Surrogate-model predictions

Q: What does ML-predicted r2SCAN+rVV10 give for the Ba₃SnO(100) (Pm-3m)/Au(111) (Fm-3m) interface?
A: The work of separation is 1.93 J/m².